Estimates for ideal, clean interfaces

Task: estimate the ML-r2SCAN+rVV10 result for cubic NdB6(111) grown on monoclinic MoO2(10-1).
Answer: interfacial work of separation 1.82 J m-2

Task: estimate the ML-r2SCAN+rVV10 result for the Al(001)/polar orthorhombic hafnia-type ZrO2(210) interface (remark: this method failed a lab check: a work of adhesion's change between two substrates).
Answer: interfacial work of separation 1.24 J m-2

Q: What does ML-r2SCAN+rVV10 give for P-6m2 WC(10-10) on Pnma BiCuS2(001) (remark: this method failed a lab check: work of separation)?
A: The interfacial work of separation is 1.28 J m-2.

Q: What does ML-r2SCAN+rVV10 give for hexagonal ScB2(11-20) grown on trigonal Tm2O2S(01-11) (remark: this method failed a lab check: work of separation)?
A: The interfacial work of separation is 1.96 J m-2.